Estimated by a model fitted to DFT

| crystal | symmetry | system | theory | remark | result |
|---|---|---|---|---|---|
| GaN | P63mc | Sr substituting Ga and migrating via a Ga vacancy in charge state -4, wurtzite | ML-r2SCAN | - | energy barrier for diffusion (excluding formation) 2.55 eV |
| α-quartz SiO2 | - | Se_O-Te_O pair | surrogate HSE06 | - | binding energy (positive if they attract) (Se_O(0) + Te_O(-1) → Se_O–Te_O(-1)) 0.66 eV |
| monoclinic HfO2 | - | substitutional In on the Hf sublattice next to a C atom at an interstitial site | ML-predicted HSE06 | - | E_B (neutral) 3.15 eV |
| SiC | F-43m | Ta on interstitial sites in the +2 charge state, 3C | estimated HSE06 | - | long-range migration barrier 1.82 eV |
| β-Ga2O3 | - | nearest-neighbor pair of Lu substituting for Ga and substitutional Al on the Ga sublattice | surrogate HSE06 | - | complex binding energy with E_F at mid-gap 0.02 eV |
| wurtzite AlN | - | C on Al's site next to Si on N's site | ML-predicted HSE06 | shallow levels aren't counted | transition level above valence band (+2/0) 1.88 eV |
| Hf0.5Zr0.5O2 in hafnia's polar orthorhombic form, with Hf and Zr in alternate (001) planes | - | Ta at a site normally held by Hf paired with Li at an interstitial site at nearest-neighbour distance | surrogate HSE06 | shallow levels aren't counted | ε(-2/-3) referenced to the valence band edge 5.36 eV |
| α-Al2O3 | - | Cd occupying one Al site adjacent to Ti at a site normally held by Al | estimated HSE06 | - | binding energy (attraction positive) for Cd_Al(+1) + Ti_Al(+1) → Cd_Al–Ti_Al(+2) -0.17 eV |
| monoclinic ZrO2 | - | Mg occupying one Zr site in the first coordination shell of Fe substituting for Zr | surrogate HSE06 | - | binding energy with pair and constituents neutral 0.66 eV |
| germanium | - | complex of substitutional bismuth on the germanium sublattice and a Cu_i interstitial | ML-HSE06 | - | binding energy (positive if they attract) (Bi_Ge(+1) + Cu_i(+1) + 2 e⁻ → Bi_Ge–Cu_i(0)) -0.04 eV |